Estimated by a model fitted to DFT

| compound | case | functional | E$_{b}$ (positive = bound) for (Ba$_{\mathrm{Hf}}$-C$_{\mathrm{Hf}}$)′′′′′′ from Ba$_{\mathrm{Hf}}$′′ + C$_{\mathrm{Hf}}$′′′′ [eV] |
|---|---|---|---|
| m-HfO$_{2}$ | Ba-for-Hf substitution adjacent to a C-for-Hf substitution | ML-predicted HSE06 | -0.51 |